To the reader: each result here is what a machine-learned model estimates the named functional would give, not a calculation or measurement. Some random noise has been added.

For reference, the ML-estimated r²SCAN work of separation (relaxed, with the impurity staying on whichever surface gives the lower energy) for the RuAl (110)/Hf-terminated SrHfO3 (101) interface with hydrogen at a coverage of 1/3 ML (remark: not checked against measurements) is about 1.0 J/m2.
According to ML-estimated r2SCAN+rVV10, the impurity-modified work of separation for Au (111) on Ta-terminated Ta2N (0001) with 1 ML of chlorine between them (remark: this method has passed no lab check, and failed one on pairs that react) equals 0.5 J/m2.
The entry for Ag (001)/Ta-terminated ε-TaN-structured TaN (0001) with 11.2 fluorine atoms per square nanometre between film and substrate (remark: not checked against measurements) records the ML-estimated r²SCAN relaxed adhesion energy (work per area to split the interface, minimized over which surface keeps the impurity) as 0.2 J/m2.
[ML-estimated r²SCAN] The relaxed separation energy per unit area for the Sn (100)/CoSi2 (111) boundary decorated with boron impurities at 3.3e14 cm⁻² (remark: not checked against measurements) is 1.5 J/m2.
The separation energy per unit area (after relaxation, impurity kept on the side that minimizes the energy) obtained with ML-estimated r²SCAN for the Cu (111)/Cu2O (111) boundary decorated with 7.5 atoms of carbon per square nanometre (remark: not checked against measurements) is 1.0 J/m2.
When Ag (001) on MoB2 (10-14) with boron at 8.6 atoms per nm² where the two meet (remark: this method has passed no lab check, and failed one on pairs that react) is treated with ML-estimated r2SCAN+rVV10, the interfacial work of separation is 2.2 J/m2.
What does ML-estimated r²SCAN give for the relaxed film-substrate work of separation of the Pd (001)/C-terminated WC (0001) junction incorporating 6.8 atoms of fluorine per square nanometre (remark: not checked against measurements)? 1.6 J/m2.
Within ML-estimated r²SCAN, the relaxed work of separation for the RuAl (110)/YOF (0001) boundary decorated with an amount of nitrogen equivalent to 0.56 ML (remark: not checked against measurements) comes to 0.5 J/m2.
Note on the interface between Pd (111) and polar orthorhombic hafnia-structured HfO2 (110) containing an amount of hydrogen equivalent to 1/4 ML (remark: this method failed a lab check: a work of adhesion's change between two substrates): relaxed separation work (lower of the values for leaving the impurity on the film or on the substrate) with ML-estimated r2SCAN+rVV10 is 1.44 J/m2.
Within the ML-estimated r²SCAN approximation, the impurity-modified work of separation for TiSi-terminated Ti5Si3 (10-11) covered first with an amount of hydrogen equivalent to 0.24 ML and then with Cu (111) (remark: not checked against measurements) takes the value 2.3 J/m2.
For the relaxed work of separation of the interface between Pb (111) and NaCl (110) containing 7.3 boron atoms per square nanometre (remark: not checked against measurements), ML-estimated r²SCAN yields 0.23 J/m2.
The ML-estimated r²SCAN number for the relaxed separation work of IrO2 (110) coated with Pt (111), with 3.8 fluorine atoms per square nanometre at the boundary (remark: not checked against measurements) is about 0.8 J/m2.
For In (101) in contact with Al-terminated Ti2AlN (0001) across an interface containing 2.9 sulfur atoms per square nanometre (remark: this method has passed no lab check, and failed one on pairs that react), ML-estimated r2SCAN+rVV10 gives the work of separation (relaxed separated slabs minus the joined interface, per unit area, with the impurity on its preferred side) as 1.03 J/m2.
For the work of separation after relaxation for the CuZn (110)/GaN (10-10) interface after the addition of chlorine at a coverage of 1/3 ML (remark: not checked against measurements), the ML-estimated r²SCAN value is about 0.35 J/m2.
